Values estimated by a neural network.

a Re (0001) coating on scheelite-type HfGeO4 (112) was studied in ML-r2SCAN+rVV10 with HSE06 band edges, where its electron barrier equals 2.69 eV.
a Hf (0001) coating on TiO2-ended cubic perovskite-type SrTiO3 (001) was studied in ML-r2SCAN+rVV10 with HSE06 band edges, where its electron barrier equals -0.01 eV.
Within ML-r2SCAN+rVV10 with HSE06 band edges, Cu(111) on BeO(11−20) (wurtzite structure) is found to have an electron barrier of 5.15 eV.
TiN(001) on YF3(010) (β-YF3 structure) was studied in ML-r2SCAN+rVV10 with HSE06 band edges, where its electron barrier equals 2.26 eV.
a Nb (110) coating on Li-ended γ-LiAlO2-type LiAlO2 (101) was studied in ML-r2SCAN+rVV10 with HSE06 band edges, where its electron barrier equals 1.65 eV.
an Au (111) coating on B-type pentoxide-type Nb2O5 (110) was studied in ML-r2SCAN+rVV10 with HSE06 band edges, where its electron barrier equals 1.93 eV.
Within ML-r2SCAN+rVV10 with HSE06 band edges, a CuAu (101) coating on rock salt-type KCl (110) is found to have an electron barrier of 2.98 eV.
Within ML-r2SCAN+rVV10 with HSE06 band edges, a Ru (0001) coating on SrO-ended cubic perovskite-type SrTiO3 (001) is found to have an electron barrier of 1.31 eV.
Pb(111) on BaSO4(001) (baryte structure) was studied in ML-r2SCAN+rVV10 with HSE06 band edges, where its electron barrier equals 3.93 eV.
a Ni (111) coating on SiC (10−10) (4H type) was studied in ML-r2SCAN+rVV10 with HSE06 band edges, where its electron barrier equals 1.76 eV.
a Bi (0001) coating on scheelite-type CaMoO4 (001) was studied in ML-r2SCAN+rVV10 with HSE06 band edges, where its electron barrier equals 0.66 eV.
Au(001) on Y2SiO5(001) (X2 oxyorthosilicate structure) was studied in ML-r2SCAN+rVV10 with HSE06 band edges, where its electron barrier equals 4.09 eV.